Rough figures, taken from calculations and perturbed at random

## wurtzite GaN, P-on-N substitution and Li on the Ga sublattice side by side
approximate HSE06 results
remark: Li_Ga–P_N can rearrange into a lower defect
binding energy (positive if they attract) (Li_Ga(-1) + P_N(0) → Li_Ga–P_N(-1)): 1.04 eV

## polar orthorhombic HfO2, N on O's site next to Sc on Hf's site
approximate HSE06 results
binding energy (attraction positive) for N_O(+4) + Sc_Hf(-1) → N_O–Sc_Hf(+3): 1.69 eV

## 4H-SiC, complex of substitutional arsenic on the silicon sublattice and a F_C substitution
approximate HSE06 results
energy gain upon As_Si(+1) + F_C(0) → As_Si–F_C(+1): 2.16 eV

## β-Ga2O3, 1NN complex of the S-on-O substitution with the V_Ga defect
approximate HSE06 results
remark: S_O–v_Ga can rearrange into a lower defect; v_Ga can rearrange into a lower defect
complex binding energy, S_O(0) + v_Ga(0) → S_O–v_Ga(0): 3.98 eV